Surrogate-model predictions

rhombohedral BaGeF6(11-20)/monoclinic PrCuS2(001) by surrogate r2SCAN+rVV10 → work of separation (WoS) 0.4 J m⁻²
Ag(001) coating on Mo-terminated MoB2(0001) by surrogate r2SCAN+rVV10 (remark: this method has passed no lab check, and failed one on pairs that react) → interfacial cleavage energy 2.9 J m⁻²
rhombohedral NiS(02-21)/cubic BaS(100) by surrogate r2SCAN+rVV10 (remark: this method failed a lab check: work of separation) → work of separation (WoS) 0.7 J m⁻²
Pmc21 ScAlN2(010) [wurtzite (10-10)] on P-4m2 Ga2AsP(100) [zincblende (110)] by surrogate r2SCAN+rVV10 → work of separation (WoS) 1.3 J m⁻²
hexagonal PtSb(10-10)/cubic Ba2MgWO6(100) by surrogate r2SCAN+rVV10 (remark: this method failed a lab check: work of separation) → work of separation (WoS) 0.7 J m⁻²
P4/nmm BiOCl(001) on P-3m1 AgScSe2(10-10) by surrogate r2SCAN+rVV10 → work of separation (WoS) 0.3 J m⁻²
monoclinic ZrTe3(10-1)/L10 NbIr(110) by surrogate r2SCAN+rVV10 → work of separation (WoS) 2.6 J m⁻²
antiperovskite Ti3AlN(110)/rhombohedral Ti8C5(01-12) by surrogate r2SCAN+rVV10 → work of separation (WoS) 3.9 J m⁻²
orthorhombic IrGe(011)/tetragonal SrGa4(103) by surrogate r2SCAN+rVV10 → work of separation (WoS) 2 J m⁻²
rhombohedral ZnSnF6(01-12)/monoclinic Sr2B2O5(101) by surrogate r2SCAN+rVV10 → work of separation (WoS) 0.6 J m⁻²
hexagonal Ru(10-11)/cubic ScPt(111) by surrogate r2SCAN+rVV10 → work of separation (WoS) 3.8 J m⁻²
fcc Ag(100)/tetragonal CdGeAs2(110) by surrogate r2SCAN+rVV10 (remark: this method failed a lab check: work of separation) → work of separation (WoS) 1.3 J m⁻²
tetragonal MnPd(110)/hexagonal LaZn5(10-10) by surrogate r2SCAN+rVV10 → work of separation (WoS) 2.9 J m⁻²
orthorhombic FeAl3Si2(100)/C49 ZrSi2(001) by surrogate r2SCAN+rVV10 → work of separation (WoS) 2.2 J m⁻²
CsCl-type HoHg(100)/C15 LuIr2(110) by surrogate r2SCAN+rVV10 → work of separation (WoS) 4.1 J m⁻²
trigonal La2O3(0001)/trigonal AgScSe2(10-10) by surrogate r2SCAN+rVV10 → work of separation (WoS) 1.2 J m⁻²
fcc Ag(100)/tetragonal HfSiS(001) by surrogate r2SCAN+rVV10 → work of separation (WoS) 0.8 J m⁻²
P63/mmc PdTe(10-10) on P4/nmm LaCuOSe(102) by surrogate r2SCAN+rVV10 (remark: this method failed a lab check: work of separation) → work of separation (WoS) 0.6 J m⁻²
monoclinic TiO(20-1)/body-centered tetragonal In(101) by surrogate r2SCAN+rVV10 → work of separation (WoS) 1.6 J m⁻²
NaTl-type LiGa(100)/cubic Ge(110) by surrogate r2SCAN+rVV10 (remark: this method failed a lab check: work of separation) → work of separation (WoS) 1.7 J m⁻²
body-centered tetragonal In(101)/orthorhombic Ca2SiO4(010) by surrogate r2SCAN+rVV10 (remark: this method failed a lab check: work of separation) → work of separation (WoS) 0.8 J m⁻²
cubic ScAl3(111)/L12 Ni3Si(111) by surrogate r2SCAN+rVV10 → work of separation (WoS) 3.5 J m⁻²
hexagonal CaIn2P2(0001)/cubic AlP(110) by surrogate r2SCAN+rVV10 → work of separation (WoS) 1.4 J m⁻²
cubic LaZn(110)/tetragonal ZrO2(100) by surrogate r2SCAN+rVV10 (remark: this method failed a lab check: work of separation) → work of separation (WoS) 2.5 J m⁻²